# Learned estimates of DFT results for real and hypothetical materials (not first-principles results)

- amorphous Al65Si35 oxynitride with 5% N: ML-r²SCAN with HSE06's shift (remark: a learned potential made the glass; this method failed a lab check) estimated band gap energy by the Tauc method 5.86 eV
- amorphous Ge0.32Se0.17S0.51: ML-r²SCAN with HSE06's shift (remark: a learned potential made the glass; this method failed a lab check) estimated band gap energy by the Tauc method 2.09 eV